Properties predicted by machine learning for real and hypothetical materials (not first-principles results)

- melt-quenched amorphous Si-B-Sr-O (cation ratio Si:B:Sr = 67:20:13): ML-r2SCAN (remark: a learned potential made the glass) static dielectric constant 5.12
- Al2GeSiTe6 (space group #157): ML-HSEsol electronic permittivity 10.7
- Mg0.375Cd0.125Zn0.5O/In0.25Al0.75N heterostructure, (0001) orientation, at the in-plane lattice constant of ZnO: ML-HSE06 + spin-orbit coupling (remark: this method failed a lab check) hole barrier from the first layer into the second -0.04 eV
- Y3Ag2Al3(010) slab (space group #63): ML-r2SCAN work function 3.16 eV
- Hf2Pd/SiGe(001) interface: ML-r2SCAN with HSE06 band edges (remark: this method failed a lab check) electron barrier 0.48 eV
- amorphous Ni87Nb13: ML-r2SCAN (remark: a learned potential made the glass) density 9.08 g/cm³
- TaPt6In (space group #123): ML-r2SCAN plasma frequency 2.12 eV
- melt-quenched amorphous germanium-silicon-sulfur (16 at.% Ge, 6 at.% Si and 78 at.% S): an ML model of a learned potential density 2.08 g/cm³
- fcc Pd, Al as a dilute alloying solute: ML-r2SCAN heat of solution from its element -2.68 eV
- CrLuO2 (space group #141): ML-HSE06 estimated band gap 0.00 eV
- melt-quenched amorphous silicon-arsenic-tellurium (26 at.% Si, 7 at.% As and 67 at.% Te): ML-r2SCAN (remark: a learned potential made the glass) static dielectric constant 13.0
- ZnGa3Cu9Mo3 (space group #71), Ga_Cu–Cu_Ga double antisite, charge: 0: ML-r2SCAN energy to exchange two nearby atoms 0.24 eV
- β-Al0.5In0.5GaO3/β-In0.25Ga1.75O3 heterostructure, (001) orientation, at the in-plane lattice constant of β-Al1.5In0.5O3: an ML model of a dielectric-dependent hybrid + spin-orbit coupling (remark: this method failed a lab check) electron barrier from the first layer into the second -0.12 eV
- AgPuO2(TiO3) (space group P63/mmc): ML-r2SCAN electron effective mass 7.7 electron masses
- VAu2/3C-SiC(001) interface: ML-r2SCAN with HSE06 band edges (remark: this method failed a lab check) electron barrier 0.42 eV
- melt-quenched amorphous Ta-Bi-Ti-O (cation ratio Ta:Bi:Ti = 56:38:6): ML-r2SCAN with HSE06's shift (remark: a learned potential made the glass; this method failed a lab check) estimated Tauc gap 4.09 eV
- SnS(100)/Mg3Sb2(0001) junction, lattice match 3: ML-r2SCAN+rVV10 with HSE06 band edges valence offset (film less substrate) -0.98 eV
- Si4Ag3Bi2Pt2Au12 (space group #123): ML-r2SCAN estimated band gap 0.00 eV
- Mg2RhIrCu2Ga2 (space group #115): ML-r2SCAN plasma frequency 5.58 eV
- Mg5InNi3Ag2Rh2 (space group Pca21), (010) surface: ML-r2SCAN+rVV10 work function 4.04 eV
- amorphous Ti0.7La0.3O1.59N0.18 gate dielectric on InGaSb2: ML-r2SCAN with hybrid band edges (remark: a learned potential made the glass; this method failed a lab check) electron barrier 1.78 eV
- MgCd2InAgTe3S2 (space group Cm): ML-r2SCAN electronic permittivity by r2SCAN 6.93
- melt-quenched amorphous IGZO (Zn:Ga:In = 70:21:9): ML-r2SCAN (remark: a learned potential made the glass) static dielectric constant 12.6
- KSr2TaO5 (space group #71): ML-r2SCAN hole mass 3.9 m_e